Estimates for ideal, clean interfaces

compound; functional; remark; work of separation W_sep [J m-2]
Fe₃Al₂Si₄(010) on a ZrIr₃(111) substrate; ML-estimated r2SCAN+rVV10; -; 4.02
Fm-3m TiC(100) on I-4 Ni3P(110); ML-estimated r2SCAN+rVV10; -; 3.04
TiAl₃(001) on a TiW(111) [bcc (111)] substrate; ML-estimated r2SCAN+rVV10; -; 3.92
Ti₂N(210) on a LaMg₃(111) substrate; ML-estimated r2SCAN+rVV10; -; 2.33
NbPd₃(112) on a TaP(001) substrate; ML-estimated r2SCAN+rVV10; -; 4.62
Nb(110)/B-terminated rhombohedral MoB2-type MoB₂(0001) interface; ML-estimated r2SCAN+rVV10; this method has passed no lab check, and failed one on pairs that react; 5.76
Immm Nb3B4(001) on R3m MoS2(0001); ML-estimated r2SCAN+rVV10; this method failed a lab check: work of separation; 1.63
I4/mcm Fe2B(211) on Fm-3m YSe(100); ML-estimated r2SCAN+rVV10; -; 1.87
RuO₂(100) on a CdTe(111)A substrate; ML-estimated r2SCAN+rVV10; this method failed a lab check: work of separation; 0.92
P63/mmc Pt2Si3(0001) on P4/mmm TiAl(001); ML-estimated r2SCAN+rVV10; -; 4.46
Al(100) on a Ti₃O(0001) substrate; ML-estimated r2SCAN+rVV10; -; 3.74
Pmn21 Ag3PSe4(010) on P-3m1 La2O3(0001); ML-estimated r2SCAN+rVV10; -; 0.66
In₄Te₃(010) on a FeSi(110) substrate; ML-estimated r2SCAN+rVV10; -; 1.15
ZrW₂(110) on a V₃S(100) substrate; ML-estimated r2SCAN+rVV10; -; 4.75
Pm-3m HoHg(110) on Fm-3m ScB12(111); ML-estimated r2SCAN+rVV10; -; 3.48
BaAg₅(0001) on a SmRh(111) substrate; ML-estimated r2SCAN+rVV10; -; 2.23
Rh(111) on W-ended W2B(001) (CuAl2 structure); ML-estimated r2SCAN+rVV10; this method has passed no lab check, and failed one on pairs that react; 6.26
CaZn₂P₂(10-11) on a BaZnOS(010) substrate; ML-estimated r2SCAN+rVV10; -; 0.49
PbS(100) on an AlGaAs₂(100) [zincblende (110)] substrate; ML-estimated r2SCAN+rVV10; -; 0.54
Lu(0001) on a Mo₂B(001) substrate; ML-estimated r2SCAN+rVV10; -; 3.83
P-3m1 SiTe2(0001) on F-43m BAs(110); ML-estimated r2SCAN+rVV10; this method failed a lab check: work of separation; 0.49
NbO(100) on a Nb₃Sn(100) substrate; ML-estimated r2SCAN+rVV10; -; 3.49
LaZn₅(0001) on a NbGa₃(001) substrate; ML-estimated r2SCAN+rVV10; -; 2.8
hexagonal MoTe₂(0001) on a KYS₂(0001) substrate; ML-estimated r2SCAN+rVV10; -; 0.2
SrAg₅(10-10) on a HoTl(110) substrate; ML-estimated r2SCAN+rVV10; -; 1.83
V(110) on a NiTiO₃(0001) substrate; ML-estimated r2SCAN+rVV10; this method failed a lab check: work of separation; 3.05
Ca(001) on Sr-ended SrVO3(001) (cubic perovskite structure); ML-estimated r2SCAN+rVV10; this method has passed no lab check, and failed one on pairs that react; 0.85
Fd-3m YIr2(111) on P6/mmm AlB2(0001); ML-estimated r2SCAN+rVV10; -; 4.41
Ti₂N(110) on a V₂O₅(001) substrate; ML-estimated r2SCAN+rVV10; this method failed a lab check: work of separation; 5.18
TaSe₃(001) on an AlP(110) substrate; ML-estimated r2SCAN+rVV10; this method failed a lab check: work of separation; 0.5
YFeO₃(110) on a rhombohedral LaAlO₃(10-11) substrate; ML-estimated r2SCAN+rVV10; -; 3.33
P42/mnm MoO2(001) on Pnma TiSi(110); ML-estimated r2SCAN+rVV10; -; 2.28